| Formula | Space group | System | Method | Remark | Result |
|---|---|---|---|---|---|
| Bi2GeTe4(10-17) surface | R-3m | from the bulk band edges | ML-r2SCAN+rVV10 | - | ionization potential 4.85 eV |
| Sn2CaCoCr2F14 | P42/m | - | ML-r2SCAN+U | - | shear modulus 25.1 GPa |
| t-lanthanum niobate | - | Eu-for-La substitution | ML-r2SCAN with HSE06 band edges | further charges may be stable | transition level above valence band (0/-1) 3.70 eV |
| Mg2PO3 | Immm | - | ML-r2SCAN | - | energy of formation -2.38 eV per atom |
| Bi2MgO6 (110) deposited on Na2S (110) | - | - | ML-r2SCAN+rVV10 | this method failed a lab check | work of separation 1.46 J/m² |
| monolayer ZrSe2 on RuAl(110) | - | - | ML-r2SCAN+rVV10 | - | unrelaxed work of separation 1.48 J/m² |
| MgCd4S5 | R3m | Dy-for-Cd substitution | ML-r2SCAN+rVV10 with HSE06 band edges | further charges may be stable; 4f levels left out | transition level above valence band (+1/0) 2.36 eV |
| junction between Ge1−xSnx (x = 0.0625) and InxGa1−xP (x = 0.375) on a (001) Si substrate | - | - | ML-HSE06 + SOC | this method failed a lab check | electron barrier from the first layer into the second 0.15 eV |
| F-43m CdSe(100) on P6322 BaAl2O4(0001) | - | - | ML-r2SCAN+rVV10 with HSE06 band edges | - | valence offset (film less substrate) 2.00 eV |
| Zr8CoHf8CuPb8 | P-42m | - | ML-r2SCAN | - | energy of formation -0.25 eV per atom |
| BeHgSi2P4 | I-4 | - | ML-r2SCAN | without LO-TO splitting | top optical phonon 542 cm⁻¹ |
| aluminum antimonate (AlSbO4) | Pbcn | (102) surface | an ML model of the study of adsorption in HSE06 (starting from r2SCAN's structures) | - | adsorption energy of H by HSE06 -1.32 eV |
| Co6Zn5In | P2/m | - | ML-PBEsol | - | energy of formation 0.00 eV per atom |
| Si3Nb4B4C4 | Immm | - | ML-r2SCAN | - | shear modulus 178 GPa |
| junction between InAs1−xPx (x = 0.0625) and In0.5625Al0.4375As0.4375Sb0.5625 on a (001) In0.875Ga0.125As0.8125P0.1875 substrate | - | - | ML-HSE06 + SOC | this method failed a lab check | electron barrier from the first layer into the second 0.86 eV |
| KNbO3/PbZr0.25Ti0.75O3 on Sr0.5Pb0.5Hf0.5Ti0.5O3(001) | - | - | an ML model of a dielectric-dependent hybrid + SOC | this method failed a lab check | electron barrier from the first layer into the second 0.40 eV |